Estimates for ideal, clean interfaces

Compound & Functional & Remark & Work of separation [J/m²] \\
\hline
Sr(111) on GaN(11−20) (wurtzite structure) & ML-estimated r²SCAN+rVV10 & this method failed its lab check & 1.7 \\
film of Ba$_3$SnO (110) [Pm$\bar{3}$m] on LaAlO$_3$ (10$\bar{1}$4) [R$\bar{3}$c] & ML-estimated r²SCAN+rVV10 & this method failed a lab check: work of separation & 0.8 \\
film of Co$_2$FeAl (111) [Fm$\bar{3}$m] on TbHg (100) [Pm$\bar{3}$m] & ML-estimated r²SCAN+rVV10 & - & 3.8 \\
film of MoP (10$\bar{1}$0) [P$\bar{6}$m2] on Li$_3$Sb (110) [Fm$\bar{3}$m] & ML-estimated r²SCAN+rVV10 & this method failed a lab check: work of separation & 1.4 \\
film of Hf$_2$Si (211) [I4/mcm] on Ti (10$\bar{1}$1) [P6$_3$/mmc] & ML-estimated r²SCAN+rVV10 & - & 4.1 \\
β-gallia-structured Ga$_2$O$_3$ (100)/Re (0001) interface & ML-estimated r²SCAN+rVV10 & this method failed a lab check: a work of adhesion's change between two substrates & 1.1 \\
film of Ti$_5$Si$_4$ (001) [P4$_1$2$_1$2] on Mn$_2$Au (001) [I4/mmm] & ML-estimated r²SCAN+rVV10 & - & 3.4 \\
film of PbTe (100) [Fm$\bar{3}$m] on LiRhO$_2$ (10$\bar{1}$4) [R$\bar{3}$m] & ML-estimated r²SCAN+rVV10 & - & 1 \\
film of TiSi$_2$ (010) [Cmcm] on InTaO$_4$ (110) [P2/c] & ML-estimated r²SCAN+rVV10 & this method failed a lab check: work of separation & 2.1 \\
film of C (111) [Fd$\bar{3}$m] on Nd$_2$O$_3$ (0001) [P$\bar{3}$m1] & ML-estimated r²SCAN+rVV10 & - & 1.8 \\
film of TaGe$_2$ (0001) [P6$_2$22] on SmRh (111) [Pm$\bar{3}$m] & ML-estimated r²SCAN+rVV10 & - & 3.4 \\
film of AuSn (10$\bar{1}$0) [P6$_3$/mmc] on LiPd (10$\bar{1}$0) [P$\bar{6}$m2] & ML-estimated r²SCAN+rVV10 & - & 2.3 \\